Neural-network predictions for materials that may not exist (not calculations):

Compound  Method  Remark  Electron barrier [eV]
ErH2/F-terminated diamond(100) metal-semiconductor junction  ML-r²SCAN with HSE06 band edges  this method failed a lab check; 4f levels left out  0.43
TiZn2/ZnO(0001) metal-semiconductor junction  ML-r²SCAN with HSE06 band edges  this method failed a lab check  -0.95